Compound	Functional	Remark	Result
SrHfO3/LaLuO3 on KTaO3(001)	an ML model of a dielectric-dependent hybrid with spin–orbit coupling	this method failed a lab check	conduction-band edge of LaLuO3 above that of SrHfO3 1.15 eV
Ba0.5Pb0.5Hf0.5Ti0.5O3/SrHfxSn1−xO3 (x = 0.5) heterojunction, coherently strained to (001)-oriented NdScO3	an ML model of a dielectric-dependent hybrid with spin–orbit coupling	this method failed a lab check	conduction-band edge of SrHf0.5Sn0.5O3 above that of Ba0.5Pb0.5Hf0.5Ti0.5O3 2.10 eV
β-(AlxGa1−x)2O3 (x = 0.75)/β-(AlxGa1−x)2O3 (x = 0.625) heterojunction, coherently strained to (001)-oriented β-Ga2O3	an ML model of a dielectric-dependent hybrid with spin–orbit coupling	this method failed a lab check	conduction-band edge of β-Al1.25Ga0.75O3 above that of β-Al1.5Ga0.5O3 -0.17 eV
AgSbO3/BiYO3 on La0.5Y0.5ScO3(001)	an ML model of a dielectric-dependent hybrid with spin–orbit coupling	this method failed a lab check	conduction-band edge of BiYO3 above that of AgSbO3 2.99 eV
SrSnO3/CaSnO3 on KNbO3(001)	an ML model of a dielectric-dependent hybrid with spin–orbit coupling	this method failed a lab check	conduction-band edge of CaSnO3 above that of SrSnO3 0.24 eV
BaHfxSn1−xO3 (x = 0.25)/silver niobate heterojunction, coherently strained to (001)-oriented BaHf0.25Sn0.75O3	an ML model of a dielectric-dependent hybrid with spin–orbit coupling	this method failed a lab check	conduction-band edge of AgNbO3 above that of BaHf0.25Sn0.75O3 -1.25 eV
sodium tantalate/lanthanum scandate heterojunction, coherently strained to (001)-oriented SrTiO3	an ML model of a dielectric-dependent hybrid with spin–orbit coupling	this method failed a lab check	conduction-band edge of LaScO3 above that of NaTaO3 2.20 eV
KTaxSb1−xO3 (x = 0.25)/LaxY1−xScO3 (x = 0.5) heterojunction, coherently strained to (001)-oriented LaScO3	an ML model of a dielectric-dependent hybrid with spin–orbit coupling	this method failed a lab check	conduction-band edge of La0.5Y0.5ScO3 above that of KTa0.25Sb0.75O3 3.94 eV
LaAlxSc1−xO3 (x = 0.75)/Ba0.5Sr0.5Hf0.25Ti0.75O3 heterojunction, coherently strained to (001)-oriented NdGaO3	an ML model of a dielectric-dependent hybrid with spin–orbit coupling	this method failed a lab check	conduction-band edge of Ba0.5Sr0.5Hf0.25Ti0.75O3 above that of LaAl0.75Sc0.25O3 -2.45 eV
strontium hafnate/SrxPb1−xTiO3 (x = 0.5) heterojunction, coherently strained to (001)-oriented SrTiO3	an ML model of a dielectric-dependent hybrid with spin–orbit coupling	this method failed a lab check	conduction-band edge of Sr0.5Pb0.5TiO3 above that of SrHfO3 -2.30 eV
PbHfxTi1−xO3 (x = 0.25)/lead titanate heterojunction, coherently strained to (001)-oriented PbHf0.25Ti0.75O3	an ML model of a dielectric-dependent hybrid with spin–orbit coupling	this method failed a lab check	conduction-band edge of PbTiO3 above that of PbHf0.25Ti0.75O3 0.04 eV
β-In0.5Ga1.5O3/β-Al0.75In0.5Ga0.75O3 on β-Al2O3(010)	an ML model of a dielectric-dependent hybrid with spin–orbit coupling	this method failed a lab check	conduction-band edge of β-Al0.75In0.5Ga0.75O3 above that of β-In0.5Ga1.5O3 0.48 eV
β-(AlxGa1−x)2O3 (x = 0.625)/β-Al0.5In0.25Ga1.25O3 heterojunction, coherently strained to (−201)-oriented β-Ga2O3	an ML model of a dielectric-dependent hybrid with spin–orbit coupling	this method failed a lab check	conduction-band edge of β-Al0.5In0.25Ga1.25O3 above that of β-Al1.25Ga0.75O3 -0.75 eV
Sr0.5Pb0.5SnO3/Ba0.5Pb0.5TiO3 on BaSnO3(001)	an ML model of a dielectric-dependent hybrid with spin–orbit coupling	this method failed a lab check	conduction-band edge of Ba0.5Pb0.5TiO3 above that of Sr0.5Pb0.5SnO3 -0.24 eV
PbZrO3/Ba0.5Pb0.5TiO3 on NaTaO3(001)	an ML model of a dielectric-dependent hybrid with spin–orbit coupling	this method failed a lab check	conduction-band edge of Ba0.5Pb0.5TiO3 above that of PbZrO3 -0.61 eV
β-AlxIn1−xGaO3 (x = 0.75)/β-(AlxIn1−x)2O3 (x = 0.75) heterojunction, coherently strained to (010)-oriented β-Al1.5In0.25Ga0.25O3	an ML model of a dielectric-dependent hybrid with spin–orbit coupling	this method failed a lab check	conduction-band edge of β-Al1.5In0.5O3 above that of β-Al0.75In0.25GaO3 0.28 eV
YxBi1−xScO3 (x = 0.5)/KNbxSb1−xO3 (x = 0.75) heterojunction, coherently strained to (001)-oriented KNbO3	an ML model of a dielectric-dependent hybrid with spin–orbit coupling	this method failed a lab check	conduction-band edge of KNb0.75Sb0.25O3 above that of Y0.5Bi0.5ScO3 -2.00 eV
Y0.5Bi0.5ScO3/LaSc0.75In0.25O3 on Ba0.5Pb0.5TiO3(001)	an ML model of a dielectric-dependent hybrid with spin–orbit coupling	this method failed a lab check	conduction-band edge of LaSc0.75In0.25O3 above that of Y0.5Bi0.5ScO3 1.37 eV
β-Al0.25In0.25Ga1.5O3/β-Al1.25In0.5Ga0.25O3 heterojunction, coherently strained to (010)-oriented β-Al0.5Ga1.5O3	an ML model of a dielectric-dependent hybrid with spin–orbit coupling	this method failed a lab check	conduction-band edge of β-Al1.25In0.5Ga0.25O3 above that of β-Al0.25In0.25Ga1.5O3 0.39 eV
LaGaO3/LaIn0.25Y0.75O3 on LaScO3(001)	an ML model of a dielectric-dependent hybrid with spin–orbit coupling	this method failed a lab check	conduction-band edge of LaIn0.25Y0.75O3 above that of LaGaO3 1.09 eV
β-Al0.75In0.5Ga0.75O3/β-Al0.5Ga1.5O3 on β-Al0.25Ga1.75O3(001)	an ML model of a dielectric-dependent hybrid with spin–orbit coupling	this method failed a lab check	conduction-band edge of β-Al0.5Ga1.5O3 above that of β-Al0.75In0.5Ga0.75O3 0.37 eV
barium stannate/LaScxIn1−xO3 (x = 0.5) heterojunction, coherently strained to (001)-oriented BiScO3	an ML model of a dielectric-dependent hybrid with spin–orbit coupling	this method failed a lab check	conduction-band edge of LaSc0.5In0.5O3 above that of BaSnO3 3.59 eV
β-(AlxGa1−x)2O3 (x = 0.75)/β-(AlxGa1−x)2O3 (x = 0.375) heterojunction, coherently strained to (−201)-oriented β-AlIn0.25Ga0.75O3	an ML model of a dielectric-dependent hybrid with spin–orbit coupling	this method failed a lab check	conduction-band edge of β-Al0.75Ga1.25O3 above that of β-Al1.5Ga0.5O3 -0.63 eV
NaxAg1−xNbO3 (x = 0.5)/KTaxNb1−xO3 (x = 0.75) heterojunction, coherently strained to (001)-oriented Ba0.5Pb0.5SnO3	an ML model of a dielectric-dependent hybrid with spin–orbit coupling	this method failed a lab check	conduction-band edge of KTa0.75Nb0.25O3 above that of Na0.5Ag0.5NbO3 0.27 eV